Properties predicted by machine learning for real and hypothetical materials (not simulated directly).

## MgN2 (P43212)
ML-r2SCAN meta-GGA results
wavenumber of the most intense infrared band: 923 cm-1

## CaAg2SnS4 (C2/m)
ML-r2SCAN meta-GGA results
wavenumber of the most intense infrared band: 205 cm-1

## Tl2PbPd(NO2)6 (Fmmm)
ML-r2SCAN and HSE06 results
wavenumber of the most intense infrared band: 1431 cm-1

## Bi4Te3S3 (R3m)
ML-r2SCAN+rVV10 and r2SCAN results
wavenumber of the most intense infrared band: 84 cm-1

## Cs3Ag3As2 (R-3m)
ML-r2SCAN+rVV10 and r2SCAN results
wavenumber of the most intense infrared band: 196 cm-1

## K7Y2TaCO11 (P-3)
ML-r2SCAN meta-GGA results
wavenumber of the most intense infrared band: 986 cm-1

## Sr2SmAl3O8 (Pn-3m)
ML-r2SCAN meta-GGA results
wavenumber of the most intense infrared band: 750 cm-1

## Mg2MnTiN4 (P2/m)
ML-r2SCAN meta-GGA results
wavenumber of the most intense infrared band: 313 cm-1

## Ba2SnTe2S2 (P21/m)
ML-r2SCAN+rVV10 and r2SCAN results
wavenumber of the most intense infrared band: 313 cm-1

## BaCaGaF7 (P2/c)
ML-r2SCAN meta-GGA results
wavenumber of the most intense infrared band: 422 cm-1

## CaAl4O7 (Pmn21)
ML-r2SCAN meta-GGA results
wavenumber of the most intense infrared band: 833 cm-1

## B2SiO5 (P21/c)
ML-r2SCAN meta-GGA results
wavenumber of the most intense infrared band: 1150 cm-1